Output of a DFT surrogate for materials that may not exist (not calculations)

According to ML-r²SCAN, Y2CoSn4 in Amm2 has a −ε_1/ε_2 at 633 nm of 0.0. According to ML-r²SCAN, SrMgIr in Pnma has a −ε_1/ε_2 at 633 nm of 0.1. At the ML-r²SCAN level, AuGe2 in Fm-3m shows a −ε_1/ε_2 at 633 nm of 0.6. According to ML-r²SCAN, HfZn11Si in C2/m has a −ε_1/ε_2 at 633 nm of 0.0. At the ML-r²SCAN level, ThMg2Ga3 in P-3m1 shows a −ε_1/ε_2 at 633 nm of 0.5. According to ML-r²SCAN, CaIrIn in P-62m has a −ε_1/ε_2 at 633 nm of 0.3. At the ML-r²SCAN level, Ni9RhSn2 in P4/mmm shows a −ε_1/ε_2 at 633 nm of 0.6. At the ML-r²SCAN level, ScHfIrCu in F-43m shows a −ε_1/ε_2 at 633 nm of 0.2.